Surrogate-model predictions

ML-predicted HSE06 run on 4H-SiC, complex of the Mg_Si substitutional defect and Pd occupying one Si site at nearest-neighbour separation (remark: shallow levels aren't counted) finished: transition level above valence band (+1/0) = 0.22 eV
surrogate HSE06 run on c-BN, C_N substitutional defect directly beside the As-on-B substitution (remark: shallow levels aren't counted) finished: energy of the 0/-1 transition above the valence band top = 4.72 eV
ML-HSE06 run on β-Ga2O3, nearest-neighbor pair of a Ni interstitial and a Zr atom occupying a Ga site (remark: shallow levels aren't counted) finished: +2/+1 charge-state transition energy above the VBM = 2.78 eV
ML-HSE06 run on wurtzite GaN, La_Ga-N_i pair (remark: shallow levels aren't counted) finished: 0/-1 level, VBM-referenced = 2.48 eV
surrogate HSE06 run on alpha-Al2O3 [R-3c], 1NN complex of Fe at a site normally held by Al with Cu at a site normally held by Al (remark: shallow levels aren't counted) finished: thermodynamic charge transition level (0/-1) from the valence band = 1.66 eV
estimated HSE06 run on Si2N2O [Cmc21], Mg_Si-Sc_Si complex (remark: shallow levels aren't counted) finished: +1/0 ionization level above the VBM = 0.36 eV
ML-estimated HSE06 run on rutile TiO2, Zn on Ti's site next to interstitial Cu (remark: shallow levels aren't counted) finished: (-1/-2) level measured from the valence band maximum = 3.27 eV
surrogate HSE06 run on β-Si3N4, complex of O at a site normally held by N and the Be_i defect at nearest-neighbour separation (remark: shallow levels aren't counted) finished: E(+1/-1) − E_VBM = 3.79 eV